Estimated by a model fitted to DFT

tetragonal CuAu (101)/cubic YH₂ (111) interface / ML-predicted r2SCAN+rVV10 / work of separation (WoS) 2.07 J/m2
antifluorite K₂Te (111)/orthorhombic PtF₄ (110) interface / ML-predicted r2SCAN+rVV10 / work of separation (WoS) 1.49 J/m2
film of Ir (111) on Sn-terminated Ti₂SnC (0001) / ML-predicted r2SCAN+rVV10 (remark: this method has passed no lab check, and failed one on pairs that react) / interfacial cleavage energy 3.68 J/m2
orthorhombic GeS (100)/hexagonal CdS (101̄0) interface / ML-predicted r2SCAN+rVV10 / work of separation (WoS) 0.4 J/m2